Approximate values from a learned model for known or invented materials (not simulated directly):

Calculations on Lu(OH)2F in P21/m with ML-r²SCAN and r²SCAN+rVV10 yield an electronic part of the polarisability (αel) of 5.01 Å³ per formula unit.